Every entry in this file is a machine-learned estimate of what the listed functional would return, not a calculated or measured result. Some random noise has been added.

The ML-r2SCAN best-site segregation energy for Se occupying one Ge site placed at the Na-on-Ge(110) interface (remark: an idealized interface) is about -4.1 eV.
For reference, the ML-HSE06 binding energy (drop in energy from two distant neutral defects to one neutral pair) for a complex of Li occupying one B site and Na at a site normally held by B at nearest-neighbour separation in zinc-blende BAs is 0.91 eV.
System: a single vanadium interstitial placed at the amorphous SrO-on-SiGe(001) interface (remark: an idealized interface; a learned potential made the glass); functional: ML-r2SCAN; interfacial segregation energy: about -2.2 eV.
[ML-HSE06] The interstitial trapping energy (energy before capture minus energy after, neutral charge states throughout) for the complex formed when an extra N atom between lattice sites joins a vacant site bordered by two Ge in substitutional positions in silicon is 3.8 eV.
Question: For an interface holding O at a dose of 4.9e14 cm^-2 between Sc(0001) and B-ended aluminium diboride-type ZrB2(0001) (remark: not checked against measurements), what is the impurity-modified work of separation in ML-r2SCAN? Answer: 6.6 J/m2.
Entry for the Li interstitial with one H atom in an interstitial position as its nearest neighbour in In2O3 (Ia-3): ML-HSE06 neutral-pair binding energy (positive when the pair is more stable than its separate neutral parts) = 0.43 eV.
Property: relaxed separation work (lower of the values for leaving the impurity on the film or on the substrate); system: the In(101)-on-tetragonal zirconia-type ZrO2(001) interface carrying 10.6 atoms of Cl per square nanometre (remark: not checked against measurements); ML-r2SCAN value: about 0.60 J/m2.
In the case of the La5Si3 (relaxed from COD 1531377)/SiGe(001) interface with one Au atom in an interstitial position (remark: an idealized interface), the segregation energy (minimum dopant energy over interface sites minus its energy within the semiconductor) from ML-r2SCAN is -4.0 eV.
In ML-r2SCAN, the work of separation after relaxation associated with NiAl(110)/WB(112) (α-MoB structure) with Zr at 0.15 monolayer coverage between film and substrate (remark: not checked against measurements) is about 2.0 J/m².
With ML-HSE06, the trapping energy (energy released when the neutral cluster binds one more neutral interstitial) for an extra Hf atom between lattice sites added to a single As3V defect in Ge (Fd-3m) is 2.51 eV.
For SrMoO3(110) (cubic perovskite structure) covered first with N at an areal density of 4.5 nm^-2 and then with Pd(001) (remark: this method has passed no lab check, and failed one on pairs that react), the interfacial work of separation at the ML-r2SCAN+rVV10 level of theory is 1.7 J/m².
The table lists the ML-HSE06 pair binding energy (energy of the isolated neutral defects minus that of the neutral pair) for the nearest-neighbour pair of the Au interstitial and Ni substituting for Ga in wurtzite GaN as 2.5 eV.
Next is a substitutional Cl atom next to the Fe_Si substitutional defect in silicon, where ML-HSE06 puts the defect binding energy (pair and separate parts all uncharged, positive means bound) at 1.8 eV.
Based on ML-HSE06, the neutral-state binding energy for the Sb_Se substitutional defect directly beside Al occupying one W site in monolayer WSe2 is estimated at 0.9 eV.
Our ML-r2SCAN estimate of the work of separation for an interface holding a sheet density of 9.4e14 F atoms per cm² between W(110) and Hf-ended HfB2(0001) (aluminium diboride structure) (remark: not checked against measurements) is 0.15 J/m².
For the Zr_i defect and a single F atom replacing Si side by side in Si (Fd-3m), we find the ML-HSE06 pair dissociation energy (energy needed to split the neutral pair into isolated neutral defects) to be 3.1 eV.
[ML-HSE06] The binding energy (neutral pair relative to its separate neutral parts, positive if bound) for germanium with substitutional B sitting right next to the C-on-Ge substitution is -0.10 eV.
